Machine-learning estimates, not calculations

{"compound": "wurtzite GaN", "system": "C_Ga-K_i pair", "method": "ML-HSE06", "remark": "shallow levels aren't counted", "(+2/0) level measured from the valence band maximum [eV]": 2.81}